Hf2AsPRu3 [R3m] was studied in ML-HSE06, where its electronic permittivity equals 21.1. Zr4NbN7 [C2/m] was studied in ML-r2SCAN, where its electronic permittivity by r2SCAN equals 11.5. Ba(BF4)2 [Pnn2] was studied in ML-r2SCAN, where its electronic permittivity equals 1.94. Within ML-r2SCAN, Rb5(HF2)F4·2H2O [Pccn] is found to have an electronic permittivity by r2SCAN of 2.04. Within ML-r2SCAN, Al6Cu2Ag4GeO15 [P-1] is found to have an electronic permittivity by r2SCAN of 4.28. Within ML-HSE06, Y2Zn2S5 [P-4m2] is found to have an electronic permittivity of 5.85. Within ML-r2SCAN+U and HSE06, VNiCl2O8 [P-1] is found to have an electronic permittivity of 3.22. Within ML-r2SCAN, K2Bi4Te6As4I3 [P21/c] is found to have an electronic permittivity by r2SCAN of 11.3.